Learned estimates of DFT results for real and hypothetical materials (not simulated directly)

Crystal & Symmetry & Case & Theory & Remark & Result \\
\hline
Li3GeSe3 & Pnma & interstitial Ge (Ge_i) & ML-r²SCAN with HSE06 band edges & further charges may be stable & transition level above valence band (+1/0) 1.38 eV \\
Hf/InGaP2(001) & - & - & ML-DFT-r2SCAN & - & interface energy -1.38 J/m² \\